Estimates, from a fitted model

Columns: ML-estimated second-order elastic constant C12 [GPa]; ML-estimated average volume per atom [Å³]; ML-estimated Young's modulus [GPa]
Al0.71Pt3.29 intermetallic: 220 14.73 215
Ba3In2(SiO4)3 (Ia-3d): 75 13.57 156
CaTe2 (calcium telluride) (Pa-3): 30 32.0 54
Mn2.43Fe0.47Ca0.12Al1.98Si2.82Ti0.18O12: 110 9.89 231
Hg2K4HI8Br: 10 38.7 13.5
O0.1Mo0.9 (Im-3m): 180 14.75 290
MgAs2P2Pt2: 90 18.00 120
YVS4 (yttrium vanadium sulfide): 27 22.0 57
Sr3CdPbO6 (strontium cadmium lead oxide): 68 15.19 122
Mn0.8Ta0.2: 47 13.01 235
TmLiO2 (thulium lithium oxide): 75 12.42 150
Sn2P2CO9: 19 14.27 43.3
ZnRh2 (I4/mmm): 170 13.85 196